Machine-learning estimates, not calculations

4H-carborundum, Si-vacancy-assisted migration of Si-site vanadium, q = +1 by ML-HSE06 -> migration barrier 6.04 eV
diamond, interstitial Zn atoms in charge state +1 by ML-estimated HSE06 -> rate-limiting migration barrier 0.94 eV
rhombohedral LaAlO3, interstitial As in charge state -1 by ML-estimated HSE06 -> migration barrier 0.96 eV
Y2O3 in Ia-3, vacancy-mediated Hf diffusion, bixbyite, on Y's site, paired with a vacancy of Y, charge -2 by ML-predicted r2SCAN -> rate-limiting migration barrier 3.18 eV